A fitted model's guesses for possibly hypothetical materials (not calculations).

ML-r2SCAN gives Ca2Ru2BP2 in C2/m an ωp of 3.45 eV. ML-r2SCAN predicts that Nb3 Pd1 Rh8 in P3m1, No. 156 has an ωp of 3.32 eV. ML-r2SCAN gives Ba1 C6 Fe1 Lu1 Th1 in I4mm, No. 107 an ωp of 1.64 eV. ML-r2SCAN+rVV10 predicts that YGeTe4 in Cmc21 has an ωp of 2.37 eV. ML-r2SCAN gives N8 Sc5 Ta2 in Immm, No. 71 an ωp of 3.43 eV. ML-r2SCAN predicts that B2 Hf3 Ir5 in P4/mbm, No. 127 has an ωp of 3.94 eV. ML-r2SCAN predicts that Co1 Ni2 Sc4 in C2/m, No. 12 has an ωp of 2.71 eV. ML-r2SCAN+rVV10 predicts that Gd30ThTe13As9 in C2 has an ωp of 1.58 eV. ML-r2SCAN gives Ca1 Ir2 Mo1 Nb1 in I-4m2, No. 119 an ωp of 3.90 eV. ML-r2SCAN gives Ag1 Mn1 S4 Ta1 in Imma, No. 74 an ωp of 1.51 eV. ML-r2SCAN gives Au4 Sn4 Sr3 in Immm, No. 71 an ωp of 3.89 eV. ML-r2SCAN gives Al1 Cu1 Sc1 in Imma, No. 74 an ωp of 4.70 eV.